# Neural-network predictions for materials that may not exist (not first-principles results)

Calculations on amorphous Ge28Si51As21 with ML-r2SCAN+rVV10 (remark: a learned potential made the glass) yield a formation energy E_f of 0.1 eV atom⁻¹.

With ML-r2SCAN meta-GGA, we obtain for amorphous Co45Zr4B51 (remark: a learned potential made the glass) a formation energy E_f of -0.1 eV atom⁻¹.

Calculations on amorphous Al81Mn19 oxide with ML-r2SCAN+rVV10 (remark: a learned potential made the glass) yield a formation energy E_f of -3.0 eV atom⁻¹.

Calculations on amorphous 76ZrO2·13MgO·11SiO2 with ML-r2SCAN+rVV10 (remark: a learned potential made the glass) yield a formation energy E_f of -3.5 eV atom⁻¹.

With ML-r2SCAN+rVV10, we obtain for amorphous Si52N18C17H13 at 2.019 g/cm³ (remark: a learned potential made the glass) a formation energy E_f of -0.1 eV atom⁻¹.

With ML-r2SCAN+rVV10, we obtain for amorphous Ti53Zr47 oxide (remark: a learned potential made the glass) a formation energy E_f of -3.5 eV atom⁻¹.

With ML-r2SCAN meta-GGA, we obtain for amorphous Mo54Ta27Zr19 (remark: a learned potential made the glass) a formation energy E_f of 0.2 eV atom⁻¹.

Calculations on amorphous 78.8SiO2·12.1Al2O3·9.1B2O3 with ML-r2SCAN+rVV10 (remark: a learned potential made the glass) yield a formation energy E_f of -2.9 eV atom⁻¹.

With ML-r2SCAN+rVV10, we obtain for amorphous 50.6ZnO·23.5Ga2O3·25.9GeO2 (remark: a learned potential made the glass) a formation energy E_f of -1.8 eV atom⁻¹.

With ML-r2SCAN+rVV10, we obtain for amorphous Si69Ca31 oxynitride with 12% N (remark: a learned potential made the glass) a formation energy E_f of -2.9 eV atom⁻¹.

With ML-r2SCAN+rVV10, we obtain for amorphous 64.2HfO2·18.2ZrO2·7Sc2O3·10.7TiO2 (remark: a learned potential made the glass) a formation energy E_f of -3.7 eV atom⁻¹.

Calculations on amorphous Si0.62Mg0.38O0.633N0.658 with ML-r2SCAN+rVV10 (remark: a learned potential made the glass) yield a formation energy E_f of -2.0 eV atom⁻¹.